Approximate values from a learned model for real and hypothetical materials (not simulated directly).

Q: What does ML-r2SCAN give for CoWB$_{2}$ in Pmc2$_{1}$?
A: The bulk elastic modulus is 329 GPa.

Task: estimate the ML-r2SCAN result for MoSi2O7 in P21.
Answer: high-frequency dielectric constant ε$_{∞}$ 3.10